Surrogate-model predictions

Within ML-estimated HSE06, a nearest-neighbor pair of interstitial N and a Sb_Si substitution in α-quartz SiO2 is found to have a binding energy (attraction positive) for Sb_Si(+1) + N_i(+2) → Sb_Si–N_i(+3) of -1.97 eV. Within ML-HSE06, the C_Ti-N_O complex in anatase TiO2 is found to have a binding energy (positive if they attract) (C_Ti(0) + N_O(+3) → C_Ti–N_O(+3)) of 2.61 eV. A complex of Ca in place of one Cd atom and Si replacing a Cd atom in zinc-blende CdTe was studied in estimated HSE06, where its complex binding energy, Ca_Cd(0) + Si_Cd(+2) → Ca_Cd–Si_Cd(+2) equals 0.15 eV. Within surrogate HSE06, Cd on Zr's site next to Ta on Hf's site in HfZrO4 (Pc) (an ordered alloy) is found to have an association energy for Cd_Zr(-1) + Ta_Hf(+1) → Cd_Zr–Ta_Hf(0) of 0.36 eV. The Sn_B substitutional defect and substitutional W on the B site side by side in h-BN (P63/mmc) was studied in estimated HSE06, where its binding energy (positive if they attract) (Sn_B(-1) + W_B(-1) → Sn_B–W_B(-2)) equals 0.57 eV. The vanadium interstitial adjacent to aluminum on a lattice site in diamond-cubic Ge was studied in ML-estimated DFT-HSE06, where its complex binding energy (positive if bound) for (Al_{Ge}–vanadium_{i})^{0} formed from Al_{Ge}^{-} + vanadium_{i}^{+} equals 0.6 eV. The H_i defect paired with the Ni_i defect at nearest-neighbour distance in zinc-blende ZnS (F-43m) was studied in surrogate HSE06, where its binding energy (positive if they attract) (between neutral defects) equals 0.82 eV. The N_C-K_i pair in diamond was studied in surrogate HSE06, where its binding energy, neutral complex from neutral partners equals 3.38 eV.